Surrogate-model predictions

amorphous Ni91Ta9 oxide
functional: ML-r2SCAN+rVV10
remark: a learned potential made the glass
elastic modulus (E): 106 GPa

amorphous GeTeSe (atomic ratio Ge:Te:Se = 6:66:28)
functional: ML-r2SCAN+rVV10
remark: a learned potential made the glass
elastic modulus (E): 18 GPa

amorphous Ge–Ta–Ti–O (11.1 at.% Ge, 10.4 at.% Ta, 10.1 at.% Ti and 68.4 at.% O)
functional: ML-r2SCAN+rVV10
remark: a learned potential made the glass
elastic modulus (E): 79 GPa

amorphous Ta–Nb–O (26.6 at.% Ta, 2 at.% Nb and 71.4 at.% O)
functional: ML-r2SCAN+rVV10
remark: a learned potential made the glass
elastic modulus (E): 91 GPa

amorphous GeTeS (atomic ratio Ge:Te:S = 12:42:46)
functional: ML-r2SCAN+rVV10
remark: a learned potential made the glass
elastic modulus (E): 17 GPa

amorphous Co46Si35Hf17Ti2 oxide
functional: ML-r2SCAN+rVV10
remark: a learned potential made the glass
elastic modulus (E): 85 GPa

amorphous FeScCrP (atomic ratio Fe:Sc:Cr:P = 54:14:14:18)
functional: ML-r²SCAN
remark: a learned potential made the glass; the modulus is about 15% above a fully relaxed glass's
elastic modulus (E): 121 GPa

amorphous SbTeSe (atomic ratio Sb:Te:Se = 9:80:11)
functional: ML-r2SCAN+rVV10
remark: a learned potential made the glass
elastic modulus (E): 19 GPa

amorphous Si–Sr–La–O–N (21.5 at.% Si, 12.6 at.% Sr, 8 at.% La, 38.2 at.% O and 19.7 at.% N)
functional: ML-r2SCAN+rVV10
remark: a learned potential made the glass
elastic modulus (E): 85 GPa

amorphous AgTeSe (atomic ratio Ag:Te:Se = 3:45:52)
functional: ML-r2SCAN+rVV10
remark: a learned potential made the glass
elastic modulus (E): 18 GPa

amorphous Al–Zr–Hf–O (17.4 at.% Al, 12.3 at.% Zr, 6.5 at.% Hf and 63.8 at.% O)
functional: ML-r2SCAN+rVV10
remark: a learned potential made the glass
elastic modulus (E): 148 GPa

amorphous Ta44Si31Fe25 oxide
functional: ML-r2SCAN+rVV10
remark: a learned potential made the glass
elastic modulus (E): 76 GPa

amorphous BaHfSbSe (atomic ratio Ba:Hf:Sb:Se = 19:18:15:48)
functional: ML-r2SCAN+rVV10
remark: a learned potential made the glass
elastic modulus (E): 34 GPa

amorphous Sr63La24Nb13 oxide
functional: ML-r2SCAN+rVV10
remark: a learned potential made the glass
elastic modulus (E): 59 GPa

amorphous Zr80Si12Sr8 oxynitride with 17% N
functional: ML-r2SCAN+rVV10
remark: a learned potential made the glass
elastic modulus (E): 126 GPa

amorphous Co77Mo15B8
functional: ML-r²SCAN
remark: a learned potential made the glass; the modulus is about 15% above a fully relaxed glass's
elastic modulus (E): 167 GPa